Machine-learning estimates.

According to ML-DFT (r2SCAN), AlNb2YbB4 (P6_3/mmc) has a bulk modulus B of 184 GPa.